{"formula": "Rh(110)/single-layer GaS", "xc": "ML-r²SCAN+rVV10 with HSE06 band edges", "remark": "this method failed a lab check", "electron barrier [eV]": 0.97}
{"formula": "TiC(100)/single-layer BiOCl", "xc": "ML-r²SCAN+rVV10 with HSE06 band edges", "remark": "this method failed a lab check", "electron barrier [eV]": -0.08}